Machine-learning estimates for materials that may not exist (not simulated directly).

[ML-r2SCAN] orthorhombic AlSi (space group Pmma): mean linear thermal expansion at 300 K = 8.5 ppm/K
[ML-r2SCAN with HSE06's shift] amorphous aluminum phosphorus oxide (Al0.63P0.37O1.87) (remark: a learned potential made the glass; this method failed a lab check): estimated Tauc gap = 6.69 eV
[ML-r2SCAN+rVV10 with HSE06 band edges] P-6m2 tungsten mononitride (10-10) on Fm-3m strontium sulfide (100) (remark: this method failed a lab check): electron barrier = 2.28 eV
[ML-r2SCAN with HSE06 band edges] YB3O6 (space group Ibam), N on O's site (remark: further charges may be stable): transition level above valence band (0/-1) = 2.80 eV
[ML-r2SCAN+rVV10 with HSE06 band edges] ZrSe3 (space group P21/m), Br on Se's site (remark: further charges may be stable): transition level above valence band (+1/0) = 1.00 eV
[ML-r2SCAN+rVV10 with HSE06 band edges] palladium ditelluride/1L-MoSe2 junction (remark: this method failed a lab check): electron barrier = 0.92 eV
[ML-r2SCAN] orthorhombic Sr8Ho4PaAs3O24 (space group Pmmm): electronic permittivity = 3.90
[ML-r2SCAN] hexagonal Zr6RuTe2 (space group P-62m), neutral Te monovacancy (VTe), Te-rich: defect formation energy = 4.06 eV
[ML-r2SCAN and r2SCAN+rVV10] triclinic CaTi2SbF15 (space group P-1): static permittivity = 6.10
[an ML model of a dielectric-dependent hybrid with spin–orbit coupling] La0.5Bi0.5Al0.75Sc0.25O3/AgTa0.5Sb0.5O3 interface, coherently strained to (001)-oriented SrTiO3 (remark: this method failed a lab check): electron barrier from the first layer into the second = -0.35 eV
[an ML model of a dielectric-dependent hybrid with spin–orbit coupling] BiGaO3/SrZrO3 on LaLu0.75Y0.25O3(001) (remark: this method failed a lab check): hole barrier from the first layer into the second = 1.22 eV
[an ML model of a dielectric-dependent hybrid with spin–orbit coupling] AgNbO3/LaIn0.25Lu0.75O3 on LaScO3(001) (remark: this method failed a lab check): hole barrier from the first layer into the second = 0.41 eV